These calculated values have been blurred a little, so none is exact.

Our approximate r2SCAN+rVV10 estimate of the separation work for cubic Cu<sub>3</sub>TaSe<sub>4</sub>(110) on orthorhombic GeSe(001) is about 0.78 J m⁻².
With the approximate r2SCAN functional, the dopant energy in bulk Ge relative to bulk Si<sub>0.25</sub>Ge<sub>0.75</sub> for Mg in place of Ge or Si at the interface of Ge on Si0.25Ge0.75(001) (1.59×10¹⁴ per cm²) (remark: the alloy is an ordered stand-in) works out to -0.2 eV.
Q: What is the approximate r2SCAN E<sub>rel</sub> (lowest found at r = 4.52 Å, q = 0, zero at the nearest pair) for Cd on Ga's site next to Te on P's site in zinc-blende GaP (F-43m)? A: 0.2 eV.
For monolayer PbFI stacked on monolayer BiClTe, we find the approximate r2SCAN+rVV10 with HSE06 band edges conduction band offset ΔE<sub>c</sub> (positive if lower in BiClTe) to be -0.14 eV.
For the In<sub>0.25</sub>Ga<sub>0.75</sub>N/GaN(0001) heterojunction with an interfacial Se_N defect (2.85×10¹⁴ cm⁻²), the ΔE<sub>seg</sub> (In<sub>0.25</sub>Ga<sub>0.75</sub>N bulk → interface) expected from approximate r2SCAN is -0.12 eV.
Applied to the Mg–Si complex (Mg<sub>In</sub>–Si<sub>In</sub>) in zinc blende indium monophosphide (F-43m), approximate HSE06 gives the pair binding energy (Mg<sub>In</sub>′ + Si<sub>In</sub><sup>•</sup> ⇌ (Mg<sub>In</sub>–Si<sub>In</sub>)<sup>×</sup>, > 0 is attractive) as 0.12 eV.
Property: solute-vacancy binding energy (positive = attractive); system: the Zn–vacancy pair moving on the Mo sublattice in molybdenum (Mo) (Im-3m, bcc); approximate r2SCAN value: about 0.23 eV.
If you need the (0/+) level's depth below the conduction band minimum for La on Hf's site next to Y on Zr's site in HfZrO4 (Pc, an ordered alloy) (remark: the host may rearrange around La_Hf–Y_Zr(+1)), approximate HSE06 gives 4.8 eV.
